1. cubic Cu<sub>3</sub>O<sub>4</sub>P (space group P-43m): ML-r2SCAN meta-GGA formation energy -1.2 eV per atom
2. trigonal Ba<sub>3</sub>La<sub>7</sub>Na<sub>2</sub>Ni<sub>3</sub>Sb<sub>3</sub> (space group P-3m1), (0001) surface plane: ML-r2SCAN meta-GGA surface energy 0.2 J/m²
3. Hf (0001) deposited on MgTiO<sub>3</sub> (10−14) (ilmenite structure): ML-r2SCAN+rVV10 with HSE06 band edges electron barrier 0.7 eV
4. orthorhombic FeNiO<sub>4</sub>Sn (space group Imma): ML-r2SCAN+U and PBEsol+U electronic permittivity 4.9
5. IrSn (space group P63/mmc), (20-21) surface: ML-RPBE work function 4.4 eV
6. amorphous Ge27In22S25Te26: ML-r2SCAN with HSE06's shift (remark: a learned potential made the glass; this method failed a lab check) estimated Tauc gap 0.6 eV
7. TiC on a Ge (111) substrate: ML-r2SCAN with HSE06 band edges (remark: this method failed a lab check) electron barrier 0.5 eV
8. triclinic Ag<sub>4</sub>Cs<sub>2</sub>K<sub>3</sub>Rb<sub>3</sub>Sb<sub>4</sub> (space group P-1): ML-r2SCAN+rVV10 estimated band gap 1.4 eV
9. amorphous Si64Li36 oxide: ML-r2SCAN+rVV10 (remark: a learned potential made the glass) Young's modulus 67 GPa
10. Ba2Ca4Sb3O2 (space group I4/mmm): ML-r2SCAN+rVV10 formation energy -1.9 eV per atom
11. Y8CuP4Pb3S6 (space group C222): ML-r2SCAN+rVV10 formation energy -1.7 eV per atom
12. Cs4GaI3 (space group Cmmm): ML-r2SCAN+rVV10 electron effective mass 0.7 electron masses
13. rhombohedral S<sub>3</sub>Sn<sub>6</sub>SrTe<sub>4</sub> (space group R3m): ML-r2SCAN+rVV10 estimated band gap 0.4 eV
14. orthorhombic CuGe<sub>2</sub>Sr (space group Cmcm): ML-r2SCAN meta-GGA mean linear thermal expansion at 300 K 16 ppm/K
15. Se<sub>23</sub>Si<sub>15</sub>Te<sub>62</sub> glass: ML-r2SCAN+rVV10 (remark: a learned potential made the glass) formation energy 0.0 eV/atom
16. tetragonal CdHg<sub>2</sub>MgTe<sub>4</sub> (space group I-42m): ML-r2SCAN+rVV10 hole mass 0.6 m_e